Approximate values: calculated results with some random noise added.

The approximate DFT (r2SCAN) most negative segregation energy for ruthenium in gold at 750 K is about -0.03 eV.
The predicted most negative segregation energy for calcium in titanium at 500 K, using approximate DFT (r2SCAN), is -0.34 eV.
Next is silicon in molybdenum at 600 K, where approximate DFT (r2SCAN) puts the most negative segregation energy at about -1.40 eV.
Using approximate DFT (r2SCAN), we find that the most negative segregation energy for nickel in rhodium at 450 K is -0.34 eV.
The short answer is that the approximate DFT (r2SCAN) most negative segregation energy for potassium in platinum at 800 K is -2.7 eV.
Going by approximate DFT (r2SCAN), the most negative segregation energy for K dissolved in Co (hcp) at 800 K should be about -1.5 eV.
Method: approximate DFT (r2SCAN); property: most negative segregation energy; structure: Os in Au at 900 K; value: about -0.18 eV.
For the most negative segregation energy for antimony in cobalt at 650 K, the approximate DFT (r2SCAN) value is -1.20 eV.
The approximate DFT (r2SCAN) result for the most negative segregation energy of Hf in Ag at 800 K is about -0.4 eV.
